Formula & Functional & Interface energy [J/m²] \\
\hline
Zr$_{2}$Ni on an InP (001) substrate & ML-r2SCAN & -1.16 \\